Predictions of a model fitted to DFT for real and hypothetical materials

crystal & functional & result \\
\hline
PbS(100)/RuAs$_{2}$(101) heterointerface & ML-r2SCAN+rVV10 with HSE06 band edges & VBO (PbS relative to RuAs$_{2}$) -0.13 eV \\
PbS(100)/Ba$_{3}$In$_{2}$O$_{6}$(001) heterointerface & ML-r2SCAN+rVV10 with HSE06 band edges & VBO (PbS relative to Ba$_{3}$In$_{2}$O$_{6}$) 2.08 eV \\
P-42₁m barium trisulfide (001)/Fm-3m potassium hexachloroplatinate (100) interface & ML-r2SCAN+rVV10 with HSE06 band edges & VBO (BaS$_{3}$ relative to K$_{2}$PtCl$_{6}$) 0.64 eV \\
CsBr(100)/orthorhombic CsPbBr$_{3}$(010) heterointerface & ML-r2SCAN+rVV10 with HSE06 band edges & VBO (CsBr relative to CsPbBr$_{3}$) -1.63 eV \\
CoAsS(010)/monoclinic Ga$_{2}$O$_{3}$(100) heterointerface, coincidence cell 2 & ML-r2SCAN+rVV10 with HSE06 band edges & VBO (CoAsS relative to Ga$_{2}$O$_{3}$) 1.55 eV \\
R-3m CdCl2(0001) on Fm-3m BaF2(111) & ML-r2SCAN+rVV10 with HSE06 band edges & VBO (CdCl$_{2}$ relative to BaF$_{2}$) 0.15 eV \\
P43212 Y2Ge2O7(100) on Imma Zn2SnO4(001) [spinel (100)] & ML-r2SCAN+rVV10 with HSE06 band edges & VBO (Y$_{2}$Ge$_{2}$O$_{7}$ relative to Zn$_{2}$SnO$_{4}$) -1.54 eV \\
YAlO$_{3}$(001)/AgAlS$_{2}$(110) heterointerface & ML-r2SCAN+rVV10 with HSE06 band edges & VBO (YAlO$_{3}$ relative to AgAlS$_{2}$) -2.03 eV \\